Formula	Symmetry	Theory	Remark	κph,min [W/mK]
TiCu2Au4	P21/m	ML-DFT (r2SCAN)	probably metallic, and in good metals electrons carry most of the heat	0.628
Sc2NiCu3	Pmm2	ML-DFT (r2SCAN)	probably metallic, and in good metals electrons carry most of the heat	0.813
Ra6Sr8Ni	R-3	ML-DFT (r2SCAN)	probably metallic, and in good metals electrons carry most of the heat	0.200
RbAlBr₄	Pnma, #62	ML-r²SCAN+rVV10	-	0.249
Sc₅PtSb₂	Pnma, #62	ML-r²SCAN+rVV10	probably metallic, and in good metals electrons carry most of the heat	0.721
La₄AlInGa₆Rh	Cm, #8	ML-DFT (r2SCAN)	probably metallic, and in good metals electrons carry most of the heat	0.602
In₄PdAl₁₂	Im-3m, #229	ML-DFT (r2SCAN)	probably metallic, and in good metals electrons carry most of the heat	0.810
Sc3NS3	Pnma	ML-DFT (r2SCAN)	-	1.14
Mg₂ZrGe₄O₁₂	P4/nbm, #125	ML-r²SCAN+U	-	1.56
MgPt₅Ga	P4/mmm, #123	ML-DFT (r2SCAN)	probably metallic, and in good metals electrons carry most of the heat	0.751
CuRh₄O₁₂	C2, #5	ML-r²SCAN+U	probably metallic, and in good metals electrons carry most of the heat	1.40
Ta2NbPd3	P4/mmm	ML-DFT (r2SCAN)	probably metallic, and in good metals electrons carry most of the heat	0.86
SbSeI	C2/m	ML-r²SCAN+rVV10	-	0.283
Mg₄Al₈SiNi₉	Pc, #7	ML-DFT (r2SCAN)	probably metallic, and in good metals electrons carry most of the heat	1.32
Ca₅Ag₄	P2₁/c, #14	ML-DFT (r2SCAN)	probably metallic, and in good metals electrons carry most of the heat	0.425
LiErSe2	R-3m	ML-DFT (r2SCAN)	-	0.560
AgAsS₂	Pma2, #28	ML-r²SCAN+rVV10	-	0.459
Nb3Ni8MoRu4	Imma	ML-DFT (r2SCAN)	probably metallic, and in good metals electrons carry most of the heat	1.28
SbAl₅	I4/mcm, #140	ML-DFT (r2SCAN)	probably metallic, and in good metals electrons carry most of the heat	0.784
Hf₂PN	P4/mmm, #123	ML-DFT (r2SCAN)	probably metallic, and in good metals electrons carry most of the heat	1.13
Ti2Zn4CoRh	F-43m	ML-DFT (r2SCAN)	probably metallic, and in good metals electrons carry most of the heat	1.04
Ca3(BO3)2	C2/c	ML-DFT (r2SCAN)	-	1.58
Sm₃In₃HfSe₈	R-3m, #166	ML-r²SCAN+rVV10	-	0.440
Nb₃Co	Pm-3n, #223	ML-DFT (r2SCAN)	probably metallic, and in good metals electrons carry most of the heat	1.07
NaMgGaSe₃	Cm, #8	ML-DFT (r2SCAN)	-	0.488
Ca8Nd7Cu4Sn6Rh	P-42m	ML-DFT (r2SCAN)	probably metallic, and in good metals electrons carry most of the heat	0.524
SrLa₂Cu₃Pt₃	I4mm, #107	ML-DFT (r2SCAN)	probably metallic, and in good metals electrons carry most of the heat	0.484
HfZr₁₄Nb	Amm2, #38	ML-DFT (r2SCAN)	probably metallic, and in good metals electrons carry most of the heat	0.620
Bi₃SbSe₄S₄	Cm, #8	ML-r²SCAN+rVV10	-	0.394
La₃SnN	P6₃/mmc, #194	ML-DFT (r2SCAN)	probably metallic, and in good metals electrons carry most of the heat	0.479
Pd₇O	R-3m, #166	ML-DFT (r2SCAN)	probably metallic, and in good metals electrons carry most of the heat	0.771
Ba₅Ag₂Mg	I4/mcm, #140	ML-DFT (r2SCAN)	probably metallic, and in good metals electrons carry most of the heat	0.218